Estimated by a model fitted to DFT

At the estimated HSE06 level, P in place of one O atom next to a vacancy on the Hf site in HfZrO4 (space group Pc) (an ordered alloy) shows a pair binding energy (P_O(+5) + v_Hf(-4) → P_O–v_Hf(+1)) of 5.82 eV.